Approximate values from a learned model for materials that may not exist:

Compound & Space group & Theory & Electronic part of the relative permittivity (ε$_{el}$) \\
\hline
Mn$_3$Nb$_2$O$_8$ & P$\bar{1}$ & ML-r2SCAN and HSE06 & 4.47 \\
BaCdNiF$_6$ & P4$_2$nm & ML-HSE06 & 2.31 \\
ordered Hg$_{0.25}$Zn$_{0.75}$S & I$\bar{4}$2m & ML-HSEsol & 5.70 \\
Ca$_2$FeTaO$_6$ & P2$_1$/c & ML-r2SCAN+U and HSE06 & 4.54 \\
tantalum oxytrifluoride & P$\bar{4}$2$_1$m & ML-r2SCAN and r2SCAN+rVV10 & 3.00 \\
dysprosium oxyfluoride & F$\bar{4}$3m & ML-HSE06 & 3.17 \\
DyPaO4 & P31m & ML-HSE06 & 4.66 \\
Zn4SbSe2I & I-42m & ML-r2SCAN & 7.37 \\
MgSeO$_3$·6H$_2$O & R3 & ML-r2SCAN and r2SCAN+rVV10 & 2.42 \\
platinum(II) sulfate & Im$\bar{3}$m & ML-r2SCANh & 3.14 \\
ThZr$_2$Se$_6$ & C2/c & ML-HSE06 & 8.8 \\
Cd$_2$ZnSe$_2$O & Cmc2$_1$ & ML-HSE06 & 5.73 \\